Estimated by a model fitted to DFT

| compound | theory | work of interfacial separation [J/m²] |
|---|---|---|
| P4/nmm TaMoN(001) on Cmcm Hf3AlN(001) | surrogate r2SCAN+rVV10 | 2.7 |
| NdTe (100) grown on ZrN (100) | surrogate r2SCAN+rVV10 | 1.21 |
| NbP (101) grown on FeNi₃ (110) | surrogate r2SCAN+rVV10 | 3.96 |
| F-43m GaP(111)B on F-43m GaAs(111)B | surrogate r2SCAN+rVV10 | 1.92 |